Surrogate-model predictions

tetragonal ZrO2, Al_{i} diffusion, +1 charge state; ML-r2SCAN meta-GGA; migration barrier 1.85 eV
corundum Al2O3, He_{i} diffusion, +2 charge state; ML-predicted r2SCAN meta-GGA; migration barrier 2.75 eV
wurtzite AlN, Ag_{Al}-Fe_{Al} pair; ML-predicted HSE06 hybrid DFT (remark: shallow levels aren't counted); (0/−) defect level above the top of the valence band 1.19 eV
o-HfO2 (space group #29), C_{Hf}-Sn_{Hf} pair; ML-HSE06 hybrid DFT; binding energy of the complex for Fermi level at the host's own trapped hole's level (positive = bound) 0.52 eV
4H-SiC, F_{Si}-V_{C} pair; estimated HSE06 hybrid DFT (remark: shallow levels aren't counted); (0/−) defect level above the top of the valence band 2.11 eV
monoclinic Ga2O3, K_{i}-K_{i} pair; surrogate HSE06 hybrid DFT; binding energy of the complex for K_{i} (q = +1) + K_{i} (q = +1) -> (K_{i}–K_{i}) (q = +2) (positive = bound) -0.24 eV
wurtzite GaN (space group #186), Ca_{Ga}-Y_{Ga} pair; ML-estimated HSE06 hybrid DFT (remark: shallow levels aren't counted); (+/0) defect level above the top of the valence band 0.11 eV
bixbyite In2O3 (space group Ia-3), Ca on In's site next to Ti on In's site; surrogate HSE06 hybrid DFT (remark: shallow levels aren't counted); (+/0) defect level above the top of the valence band 0.37 eV
ordered Hf0.5Zr0.5O2 (space group #7), Ca_{Hf}-Ca_{Zr} pair, an ordered alloy; ML-HSE06 hybrid DFT (remark: shallow levels aren't counted); (2−/4−) defect level above the top of the valence band 1.71 eV
Si (space group Fd-3m), Fe migration by the vacancy mechanism, diamond-cubic, on Si's site, paired with a vacancy of Si, charge 0; ML-predicted r2SCAN meta-GGA; migration barrier 1.27 eV
B4 ZnO, F_{i}-N_{i} pair; ML-predicted HSE06 hybrid DFT; binding energy of the complex for F_{i} (q = -1) + N_{i} (q = +1) -> (F_{i}–N_{i}) (q = 0) (positive = bound) 1.43 eV
alpha-Ge, Co_{i}-F_{i} pair; ML-estimated HSE06 hybrid DFT; binding energy of the complex for neutral pair from neutral constituents (positive = bound) 1.26 eV
zinc blende CdTe, Ge_{Cd}-Se_{Te} pair; ML-predicted HSE06 hybrid DFT; binding energy of the complex for Ge_{Cd} (q = 0) + Se_{Te} (q = 0) -> (Ge_{Cd}–Se_{Te}) (q = 0) (positive = bound) 0.34 eV
C (space group #227), Be_{C}-Pt_{C} pair; estimated HSE06 hybrid DFT (remark: shallow levels aren't counted); (0/−) defect level above the top of the valence band 3.05 eV
rhombohedral LaAlO3 (space group R-3c), As on Al's site next to interstitial N; ML-predicted HSE06 hybrid DFT (remark: shallow levels aren't counted); (3+/2+) defect level above the top of the valence band 1.88 eV
beta-Si3N4, La_{Si}-Mg_{Si} pair; estimated HSE06 hybrid DFT; binding energy of the complex for Fermi level in the middle of the gap (positive = bound) -1.05 eV
zircon-type HfSiO4, In_{Hf}-V_{Si} pair; ML-estimated HSE06 hybrid DFT; binding energy of the complex for In_{Hf} (q = 0) + V_{Si} (q = 0) -> (In_{Hf}–V_{Si}) (q = 0) (positive = bound) 0.86 eV
Sc2O3 (space group Ia-3), I migration by the interstitial mechanism, bixbyite, charge -1; estimated r2SCAN meta-GGA; migration barrier 1.68 eV